Calculated results with some random noise added

approximate HSE run on rutile titanium dioxide, oxygen divacancy (remark: sensitive to the host's soft mode) finished: binding energy (positive if they attract) (between neutral defects) = -0.31 eV